Machine-learning estimates, not calculations

Task: estimate the estimated HSE06 result for the nearest-neighbour configuration of the Ga monovacancy and P substituting for Ga in wurtzite GaN.
Answer: Fermi-level-dependent binding energy at the conduction band's bottom 2.69 eV